## Cu<sub>2</sub>FGeTe<sub>4</sub> in I-42m
ML-r2SCAN+rVV10 results
Debye temperature (Θ<sub>D</sub>): 178 K

## SrLa<sub>2</sub>O<sub>4</sub> in C2
ML-DFT (r2SCAN) results
largest longitudinal piezoelectric modulus d: 4.7 pC/N

## Ca<sub>2</sub>CoRh<sub>2</sub>Ir<sub>2</sub>P<sub>4</sub> in Fmmm
ML-DFT (r2SCAN) results
density: 8.14 g/cm3

## Y<sub>6</sub>NpAl<sub>2</sub>As<sub>2</sub>O<sub>20</sub> in P-1
ML-DFT (r2SCAN) results
maximum on-site magnetic moment: 1.10 μ_B